Formula  Symmetry  Theory  Small-sphere absorption in water over the 400–700 nm range [μm²/μm³]
YMgAu2  I-4m2, No. 119  ML-r²SCAN  29